# ML estimates for known or invented materials

With ML-r2SCAN meta-GGA, we obtain for Zn2Ga5 [#12] a volume-specific absorption cross-section σ_abs/V of a small sphere in H₂O (700–1350 nm) of 1.04 μm²/μm³. With ML-r2SCAN meta-GGA, we obtain for Cu3SiC [#127] a volume-specific absorption cross-section σ_abs/V of a small sphere in H₂O (700–1350 nm) of 6.69 μm²/μm³. Calculations on Au2Al [#71] with ML-r2SCAN meta-GGA yield a volume-specific absorption cross-section σ_abs/V of a small sphere in H₂O (700–1350 nm) of 3.69 μm²/μm³. With ML-r2SCAN meta-GGA, we obtain for ScLaFe2 [#225] a volume-specific absorption cross-section σ_abs/V of a small sphere in H₂O (700–1350 nm) of 5.21 μm²/μm³. Calculations on NiPd2In4 [#166] with ML-r2SCAN meta-GGA yield a volume-specific absorption cross-section σ_abs/V of a small sphere in H₂O (700–1350 nm) of 3.77 μm²/μm³. Calculations on Sr3Mg7In4 [C2/m] with ML-r2SCAN meta-GGA yield a volume-specific absorption cross-section σ_abs/V of a small sphere in H₂O (700–1350 nm) of 4.82 μm²/μm³. With ML-r2SCAN meta-GGA, we obtain for Ga2MnRh3 [#146] a volume-specific absorption cross-section σ_abs/V of a small sphere in H₂O (700–1350 nm) of 4.68 μm²/μm³. With ML-r2SCAN meta-GGA, we obtain for LaPtAu11 [#12] a volume-specific absorption cross-section σ_abs/V of a small sphere in H₂O (700–1350 nm) of 4.69 μm²/μm³. Calculations on Al3InGa3SbO [#38] with ML-r2SCAN meta-GGA yield a volume-specific absorption cross-section σ_abs/V of a small sphere in H₂O (700–1350 nm) of 2.47 μm²/μm³. Calculations on Mg8Fe3Pd12Au2 [R3m] with ML-r2SCAN meta-GGA yield a volume-specific absorption cross-section σ_abs/V of a small sphere in H₂O (700–1350 nm) of 4.56 μm²/μm³. Calculations on HfNb2Si2 [P4/mbm] with ML-r2SCAN meta-GGA yield a volume-specific absorption cross-section σ_abs/V of a small sphere in H₂O (700–1350 nm) of 4.33 μm²/μm³. With ML-r2SCAN meta-GGA, we obtain for Zr5Pd4Si4 [#87] a volume-specific absorption cross-section σ_abs/V of a small sphere in H₂O (700–1350 nm) of 5.42 μm²/μm³. With ML-r2SCAN meta-GGA, we obtain for TaMnNiB2 [#143] a volume-specific absorption cross-section σ_abs/V of a small sphere in H₂O (700–1350 nm) of 4.48 μm²/μm³. With ML-r2SCAN meta-GGA, we obtain for Fe3AuGa5 [#157] a volume-specific absorption cross-section σ_abs/V of a small sphere in H₂O (700–1350 nm) of 4.77 μm²/μm³. Calculations on Ba2ZrPd3As4 [P-4m2] with ML-r2SCAN meta-GGA yield a volume-specific absorption cross-section σ_abs/V of a small sphere in H₂O (700–1350 nm) of 8.60 μm²/μm³. With ML-r2SCAN meta-GGA, we obtain for BaCa3La2Mg2Au8 [#166] a volume-specific absorption cross-section σ_abs/V of a small sphere in H₂O (700–1350 nm) of 5.03 μm²/μm³.